Estimated by a model fitted to DFT

{"formula": "cubic lanthanum monoselenide (100) grown on half-Heusler YNiSb(110)", "xc": "ML-r2SCAN+rVV10", "remark": "this method failed a lab check: work of separation", "interface separation energy [J/m2]": 1.55}
{"formula": "orthorhombic copper monotelluride (001) grown on rhombohedral Y₆WO₁₂(101̄1)", "xc": "ML-r2SCAN+rVV10", "remark": "this method failed a lab check: work of separation", "interface separation energy [J/m2]": 0.55}
{"formula": "ruthenium aluminide (110)–hafnium silicate (100) (zircon structure) interface", "xc": "ML-r2SCAN+rVV10", "remark": "this method failed a lab check: a work of adhesion's change between two substrates", "work of interfacial separation per unit area [J/m2]": 1.01}
{"formula": "P63/mmc MnSb(10-10) on R-3m RbSmO2(10-11)", "xc": "ML-r2SCAN+rVV10", "remark": "this method failed a lab check: work of separation", "interface separation energy [J/m2]": 0.72}
{"formula": "NaCl-type thorium monophosphide (100) grown on cubic TaIr₃(100)", "xc": "ML-r2SCAN+rVV10", "interface separation energy [J/m2]": 3.7}
{"formula": "sillenite-type Bi₁₂GeO₂₀(100) grown on tetragonal AgYTe₂(001)", "xc": "ML-r2SCAN+rVV10", "interface separation energy [J/m2]": 0.79}
{"formula": "bct indium(110) grown on CaFe2O4-type strontium yttrium oxide (001)", "xc": "ML-r2SCAN+rVV10", "remark": "this method failed a lab check: work of separation", "interface separation energy [J/m2]": 0.92}
{"formula": "P42/mnm TiO2(100) on I41/amd ScPO4(110)", "xc": "ML-r2SCAN+rVV10", "interface separation energy [J/m2]": 1.42}
{"formula": "hexagonal Ti₃Se₄(112̄0) grown on orthorhombic palladium monosilicide (011)", "xc": "ML-r2SCAN+rVV10", "interface separation energy [J/m2]": 0.73}
{"formula": "hexagonal beryllium(0001) grown on monoclinic niobium diantimonide (201̄)", "xc": "ML-r2SCAN+rVV10", "interface separation energy [J/m2]": 1.45}
{"formula": "nickel(001)–aluminum fluoride (101̄0) (rhombohedral trifluoride structure) interface", "xc": "ML-r2SCAN+rVV10", "remark": "this method failed a lab check: a work of adhesion's change between two substrates", "work of interfacial separation per unit area [J/m2]": 0.31}
{"formula": "Pm-3m Ni3Si(100) on P63/m Nb3Se4(11-20)", "xc": "ML-r2SCAN+rVV10", "interface separation energy [J/m2]": 2.1}
{"formula": "tetragonal Zr₃Te(100) grown on face-centered cubic aluminum(100)", "xc": "ML-r2SCAN+rVV10", "interface separation energy [J/m2]": 2.65}
{"formula": "C11b TaNi₂(110) grown on rhombohedral antimony telluride (0001)", "xc": "ML-r2SCAN+rVV10", "remark": "this method failed a lab check: work of separation", "interface separation energy [J/m2]": 1.65}
{"formula": "body-centered cubic tantalum(110) grown on trigonal strontium metaantimonate (112̄0)", "xc": "ML-r2SCAN+rVV10", "remark": "this method failed a lab check: work of separation", "interface separation energy [J/m2]": 4.36}
{"formula": "hexagonal ruthenium(0001) grown on cubic aluminum arsenide (110)", "xc": "ML-r2SCAN+rVV10", "remark": "this method failed a lab check: work of separation", "interface separation energy [J/m2]": 2.55}
{"formula": "rhombohedral molybdenum diboride (011̄2) grown on cubic iridium(111)", "xc": "ML-r2SCAN+rVV10", "interface separation energy [J/m2]": 4.11}
{"formula": "body-centered cubic niobium(110) grown on cubic SnF₃(111)", "xc": "ML-r2SCAN+rVV10", "remark": "this method failed a lab check: work of separation", "interface separation energy [J/m2]": 1.7}
{"formula": "chalcopyrite-type CuPN₂(101) grown on orthorhombic germanium monosulfide (100)", "xc": "ML-r2SCAN+rVV10", "interface separation energy [J/m2]": 1.18}
{"formula": "cubic Ta₃Al₂C(100) grown on orthorhombic Ru₂Si(010)", "xc": "ML-r2SCAN+rVV10", "interface separation energy [J/m2]": 4.42}
{"formula": "Pnma Sb2Se3(100) on Cmc21 ZrGeTe4(010)", "xc": "ML-r2SCAN+rVV10", "interface separation energy [J/m2]": 0.33}
{"formula": "hexagonal hafnium diboride (0001) grown on tetragonal lanthanum oxyfluoride (101)", "xc": "ML-r2SCAN+rVV10", "remark": "this method failed a lab check: work of separation", "interface separation energy [J/m2]": 1.72}